Machine-learning estimates, not calculations

[ML-predicted HSE06] m-HfO2, (Fe_Hf–W_Hf) defect complex (remark: shallow levels aren't counted): transition level below conduction band (-1/-2) = 1.65 eV